| formula | symmetry | system | method | remark | result |
|---|---|---|---|---|---|
| Ba2 Be3 Li3 Mn1 Np1 Se10 | P-1, #2 | - | ML-r2SCAN meta-GGA | - | effective mass of holes 2.76 m_e |
| TaPtS<sub>5</sub> (tantalum platinum sulfide) | Cmcm, #63 | S vacancy migration, path: the easiest | ML-r2SCAN+rVV10 on a learned potential's paths | - | diffusion energy barrier 0.99 eV |
| B1 Mo1 S1 | P-3m1, #164 | interstitial S (S<sub>i</sub>) diffusion, path: the easiest | ML-r2SCAN on a learned potential's paths | - | diffusion energy barrier 0.70 eV |
| HfSnO<sub>4</sub> (hafnium tin oxide) | P2/c, #13 | - | ML-r2SCAN+U | - | predicted electronic band gap 4.16 eV |
| Mg<sub>2</sub>TaO<sub>4</sub> (magnesium tantalum oxide) | Pnnm, #58 | (100) facet, from the bulk band edges | ML-HSE06 hybrid DFT | - | valence band maximum below the vacuum level 3.55 eV |
| film of CuAu(101) on YAlO<sub>3</sub>(001) | - | - | ML-r2SCAN+rVV10 | this method failed a lab check | interfacial cleavage energy 1.11 J m-2 |
| Ca3WInAs5 | P-1 | (012) surface | ML-r2SCAN meta-GGA | - | surface energy per unit area 0.53 J m-2 |
| Sc<sub>5</sub>Hf<sub>2</sub>Ta<sub>3</sub>Zr<sub>10</sub> intermetallic | I4/mmm, #139 | (116) facet | ML-r2SCAN meta-GGA | - | work function Φ 3.56 eV |
| 1T-TaSe<sub>2</sub>/monolayer ZrNCl junction | - | - | ML-r2SCAN+rVV10 with HSE06 band edges | this method failed a lab check | electron injection barrier 0.43 eV |
| Ag3 Au3 La3 Pd3 Sn4 | R3, #146 | - | ML-r2SCAN meta-GGA | - | G-modulus 24.2 GPa |
| HoPt<sub>4</sub>B (holmium platinum boride) | P6/mmm, #191 | - | ML-r2SCAN meta-GGA | - | E<sub>f</sub> -0.85 eV atom⁻¹ |
| amorphous B<sub>13</sub>Co<sub>60</sub>Fe<sub>21</sub>Zr<sub>6</sub> | - | - | ML-r2SCAN meta-GGA | a learned potential made the glass | energy of formation from the elements 0.00 eV atom⁻¹ |
| Ag2 Bi2 Mg3 S8 Sr1 | P2, #3 | Sr-on-Bi antisite (Sr<sub>Bi</sub>) | ML-r2SCAN with HSE06 band edges | further charges may be stable | transition level ε(0/1-) measured from the VBM 0.06 eV |
| VMg<sub>6</sub> intermetallic | R-3, #148 | (11-23) facet | ML-r2SCAN+rVV10 | - | work function Φ 3.76 eV |
| Zn2MnGeO6 | Im-3m | - | ML-r2SCAN+U+rVV10 | - | E<sub>f</sub> -1.72 eV atom⁻¹ |
| film of V(110) on bixbyite-structured In<sub>2</sub>O<sub>3</sub>(110) | - | - | ML-r2SCAN+rVV10 | this method failed a lab check | interfacial cleavage energy 3.72 J m-2 |
| F6In3Tb | R3 | native F interstitial | ML-r2SCAN with HSE06 band edges | further charges may be stable; 4f levels left out | transition level ε(0/1-) measured from the VBM 0.93 eV |
| Ge1 Mg1 S3 | R3c, #161 | - | ML-r2SCAN+U, with HSE06's ε∞ | - | static dielectric constant κ 13.7 |
| amorphous HfO<sub>2</sub> covered by largely disordered MnTa, with 4.5 O/nm² at the interface | - | - | ML-r2SCAN meta-GGA | a learned potential made the glass; this method failed a lab check | effective workfunction Φ<sub>eff</sub> 4.04 eV |
| monolayer PdS2 on CuZn(110) | - | - | ML-r2SCAN+rVV10 | - | unrelaxed work of separation W<sub>sep</sub> 1.00 J m-2 |
| NbC(100)/monolayer PtS<sub>2</sub> junction | - | - | ML-r2SCAN+rVV10 with HSE06 band edges | this method failed a lab check | electron injection barrier 0.70 eV |
| amorphous Se<sub>66</sub>Si<sub>34</sub> | - | - | ML-r2SCAN meta-GGA | a learned potential made the glass | static dielectric constant ε<sub>0</sub> 5.81 |
| As6 N8 O6 Ra3 | P-3, #147 | Cl-on-O substitution (Cl<sub>O</sub>) | ML-HSE06 hybrid DFT | further charges may be stable | transition level ε(0/1-) measured from the VBM 2.40 eV |
| La5Mg5VSi2Sn6 | Cm | Si migration by the vacancy mechanism, path: the easiest | ML-r2SCAN on a learned potential's paths | - | diffusion energy barrier 1.64 eV |